These calculated values have been blurred a little, so none is exact.

Note on PtTeSe/PdSe2 bilayer: CBO (PtTeSe − PdSe2) with approximate r2SCAN+rVV10 with HSE06 band edges is about -0.32 eV.
Within approximate r2SCAN+rVV10 with HSE06 band edges, the CBO (LaOBr − AlOCl) for LaOBr/AlOCl bilayer comes to about -1.0 eV.
The value we adopt for the approximate r2SCAN+rVV10 with HSE06 band edges CBO (GaS − GeH) of GaS/GeH bilayer is -0.36 eV.
For BiOI/In2Se3-oct bilayer, approximate r2SCAN+rVV10 with HSE06 band edges gives the CBO (BiOI − In2Se3-oct) as about 0.57 eV.
Evaluating the CBO (MoSi2N4 − HfSe3) for MoSi2N4 on HfSe3 with approximate r2SCAN+rVV10 with HSE06 band edges gives about 1.16 eV.
When MoO3/MoSe2 bilayer (remark: unreliable, as it has next to no gap) is treated with approximate r2SCAN+rVV10 with HSE06 band edges, the CBO (MoO3 − MoSe2) is -1.60 eV.
If you need the CBO (WSTe − PtSe2) for WSTe/PtSe2 bilayer, approximate r2SCAN+rVV10 with HSE06 band edges gives 1.05 eV.
Question: For WTeSe/GeSe bilayer, what is the CBO (WTeSe − GeSe) in approximate r2SCAN+rVV10 with HSE06 band edges? Answer: about -0.83 eV.
